Predictions of a model fitted to DFT for real and hypothetical materials (not simulated directly).

When the HfO₂/crystalline VMoN₂ interface, interfacial oxygen 7 nm⁻² is calculated with ML-DFT (r2SCAN) (remark: a learned potential made the glass; this method failed a lab check), the effective workfunction Φ_eff is 5.49 eV.
We ran ML-DFT (r2SCAN) on the ZrO₂/crystalline Ag₃Ti interface (remark: a learned potential made the glass; this method failed a lab check) and found that its effective workfunction Φ_eff is 3.83 eV.
When the Al₂O₃/AlBe interface is calculated with ML-DFT (r2SCAN) (remark: a learned potential made the glass; this method failed a lab check), the effective workfunction Φ_eff is 3.61 eV.
When the ZrO₂/crystalline NbZnN₂ interface is calculated with ML-DFT (r2SCAN) (remark: a learned potential made the glass; this method failed a lab check), the effective workfunction Φ_eff is 3.82 eV.
When the ZrO₂/Mg₃Hf interface is calculated with ML-DFT (r2SCAN) (remark: a learned potential made the glass; this method failed a lab check), the effective workfunction Φ_eff is 3.52 eV.
When the Al₂O₃/crystalline ScC interface, interfacial oxygen 7 nm⁻² is calculated with ML-DFT (r2SCAN) (remark: a learned potential made the glass; this method failed a lab check), the effective workfunction Φ_eff is 4.01 eV.
When the HfO₂/TaCd interface is calculated with ML-DFT (r2SCAN) (remark: a learned potential made the glass; this method failed a lab check), the effective workfunction Φ_eff is 3.72 eV.
We ran ML-DFT (r2SCAN) on the Al₂O₃/Ba₃Al interface (remark: a learned potential made the glass; this method failed a lab check) and found that its effective workfunction Φ_eff is 3.23 eV.
When the HfSiO₄/GaTa interface is calculated with ML-DFT (r2SCAN) (remark: a learned potential made the glass; this method failed a lab check), the effective workfunction Φ_eff is 4.36 eV.
We ran ML-DFT (r2SCAN) on the HfO₂/crystalline WPdC₂ interface, interfacial oxygen 4.5 nm⁻² (remark: a learned potential made the glass; this method failed a lab check) and found that its effective workfunction Φ_eff is 4.48 eV.
We ran ML-DFT (r2SCAN) on the HfO₂/BaGa interface, interfacial oxygen 4.5 nm⁻² (remark: a learned potential made the glass; this method failed a lab check) and found that its effective workfunction Φ_eff is 3.42 eV.
When the HfSiO₄/Hf₃W interface is calculated with ML-DFT (r2SCAN) (remark: a learned potential made the glass; this method failed a lab check), the effective workfunction Φ_eff is 3.91 eV.
We ran ML-DFT (r2SCAN) on the ZrO₂/crystalline WTiC₂ interface (remark: a learned potential made the glass; this method failed a lab check) and found that its effective workfunction Φ_eff is 4.11 eV.
We ran ML-DFT (r2SCAN) on the Al₂O₃/crystalline Al₃Ta interface (remark: a learned potential made the glass; this method failed a lab check) and found that its effective workfunction Φ_eff is 3.74 eV.
When the SiO₂/crystalline RuW interface is calculated with ML-DFT (r2SCAN) (remark: a learned potential made the glass; this method failed a lab check), the effective workfunction Φ_eff is 4.39 eV.
We ran ML-DFT (r2SCAN) on largely disordered SrV on amorphous HfO2 (remark: a learned potential made the glass; this method failed a lab check) and found that its effective workfunction Φ_eff is 3.30 eV.
When crystalline Ta3AlC4 on amorphous ZrO2 is calculated with ML-DFT (r2SCAN) (remark: a learned potential made the glass; this method failed a lab check), the effective workfunction Φ_eff is 3.87 eV.
We ran ML-DFT (r2SCAN) on crystalline MoNi on amorphous Al2O3 (remark: a learned potential made the glass; this method failed a lab check) and found that its effective workfunction Φ_eff is 4.44 eV.
When Pt3Tl on amorphous SiO2 is calculated with ML-DFT (r2SCAN) (remark: a learned potential made the glass; this method failed a lab check), the effective workfunction Φ_eff is 4.31 eV.
When the HfO₂/crystalline Zr₃NbN₄ interface, interfacial oxygen 2 nm⁻² is calculated with ML-DFT (r2SCAN) (remark: a learned potential made the glass; this method failed a lab check), the effective workfunction Φ_eff is 3.96 eV.
When the HfSiO₄/IrV interface, interfacial oxygen 2 nm⁻² is calculated with ML-DFT (r2SCAN) (remark: a learned potential made the glass; this method failed a lab check), the effective workfunction Φ_eff is 4.73 eV.
We ran ML-DFT (r2SCAN) on the Al₂O₃/AlBa interface, interfacial oxygen 2 nm⁻² (remark: a learned potential made the glass; this method failed a lab check) and found that its effective workfunction Φ_eff is 3.18 eV.
When HfLu on amorphous ZrO2 is calculated with ML-DFT (r2SCAN) (remark: a learned potential made the glass; this method failed a lab check), the effective workfunction Φ_eff is 3.61 eV.
We ran ML-DFT (r2SCAN) on the HfSiO₄/largely disordered Ru interface (remark: a learned potential made the glass; this method failed a lab check) and found that its effective workfunction Φ_eff is 4.73 eV.
We ran ML-DFT (r2SCAN) on the HfO₂/crystalline Mo₃Sr interface (remark: a learned potential made the glass; this method failed a lab check) and found that its effective workfunction Φ_eff is 3.39 eV.
When the HfO₂/MnMg interface is calculated with ML-DFT (r2SCAN) (remark: a learned potential made the glass; this method failed a lab check), the effective workfunction Φ_eff is 3.27 eV.
We ran ML-DFT (r2SCAN) on the HfO₂/PdRu interface (remark: a learned potential made the glass; this method failed a lab check) and found that its effective workfunction Φ_eff is 4.59 eV.
We ran ML-DFT (r2SCAN) on the HfSiO₄/crystalline Zr₃NbN₄ interface (remark: a learned potential made the glass; this method failed a lab check) and found that its effective workfunction Φ_eff is 3.71 eV.
We ran ML-DFT (r2SCAN) on the Al₂O₃/Re₃Be interface (remark: a learned potential made the glass; this method failed a lab check) and found that its effective workfunction Φ_eff is 4.11 eV.
When the ZrO₂/crystalline W₃ScN₄ interface is calculated with ML-DFT (r2SCAN) (remark: a learned potential made the glass; this method failed a lab check), the effective workfunction Φ_eff is 3.77 eV.
We ran ML-DFT (r2SCAN) on crystalline Hf3MnN4 on amorphous HfO2 with 7 O/nm² between them (remark: a learned potential made the glass; this method failed a lab check) and found that its effective workfunction Φ_eff is 4.57 eV.
We ran ML-DFT (r2SCAN) on the HfO₂/crystalline Cr₃V interface, interfacial oxygen 2 nm⁻² (remark: a learned potential made the glass; this method failed a lab check) and found that its effective workfunction Φ_eff is 3.96 eV.